Surrogate-model predictions

crystal & functional & remark & work of separation [J/m²] \\
\hline
Os(0001) on a SrMoO$_{4}$(001) substrate & ML-estimated r2SCAN+rVV10 & this method failed a lab check: a work of adhesion's change between two substrates & 0.95 \\
film of SrZnO$_{2}$(001) on Sr$_{2}$NI(0001) & ML-estimated r2SCAN+rVV10 & - & 0.31 \\
film of ZrIr$_{3}$(111) on AlN(11$\bar{2}$0) & ML-estimated r2SCAN+rVV10 & this method failed a lab check: work of separation & 2.77 \\
V(110) on a NbC(110) substrate & ML-estimated r2SCAN+rVV10 & this method has passed no lab check, and failed one on pairs that react & 5.3 \\
film of TbAs(100) on Cd(0001) & ML-estimated r2SCAN+rVV10 & - & 0.83 \\
film of ZrTe$_{2}$(0001) on TiIr$_{3}$(111) & ML-estimated r2SCAN+rVV10 & - & 1.44 \\
film of Nb$_{3}$B$_{4}$(001) on FeRh(110) & ML-estimated r2SCAN+rVV10 & - & 3.9 \\
film of Pd$_{4}$S(001) on rhombohedral LaAlO$_{3}$(01$\bar{1}$2) & ML-estimated r2SCAN+rVV10 & this method failed a lab check: work of separation & 1.99 \\
film of PdCoO$_{2}$(01$\bar{1}$5) on Co$_{2}$MnAl(100) & ML-estimated r2SCAN+rVV10 & - & 3.95 \\
film of Mg(0001) on BiTi$_{8}$O$_{7}$(010) & ML-estimated r2SCAN+rVV10 & - & 1.11 \\
film of Nb$_{2}$Se$_{3}$(10$\bar{1}$) on LaTe(100) & ML-estimated r2SCAN+rVV10 & - & 1.1 \\
Pm-3n Nb3Au(100) on Pnma Ir3Si4(100) & ML-estimated r2SCAN+rVV10 & - & 3.99 \\
film of As$_{2}$O$_{5}$(100) on MgO(100) & ML-estimated r2SCAN+rVV10 & - & 1.22 \\
film of TaC(100) on Ba$_{2}$ZrS$_{4}$(001) & ML-estimated r2SCAN+rVV10 & this method failed a lab check: work of separation & 0.87 \\
film of TeO$_{3}$(0001) on Na$_{3}$As(0001) & ML-estimated r2SCAN+rVV10 & - & 2.82 \\
film of HoTl(111) on SiS$_{2}$(100) & ML-estimated r2SCAN+rVV10 & this method failed a lab check: work of separation & 1.84 \\